Machine-learning estimates, not calculations

* monoclinic HfO2 in P21/c, complex of indium in place of one hafnium atom and an extra, interstitial nickel atom: surrogate HSE06 (remark: shallow levels aren't counted) (0/-1) level measured from the valence band maximum 3.54 eV
* silicon, Cl_i-Co_i complex: surrogate HSE06 (remark: shallow levels aren't counted) +2/+1 level, VBM-referenced 0.57 eV
* bixbyite In2O3, Se_O-Sn_In complex: ML-predicted HSE06 (remark: shallow levels aren't counted) ε(+5/+3) − E_V 0.4 eV
* sinoite (Si2N2O), chromium interstitial next to an extra, interstitial hydrogen atom: ML-predicted HSE06 (remark: shallow levels aren't counted) thermodynamic +3/+2 level above the valence band 0.43 eV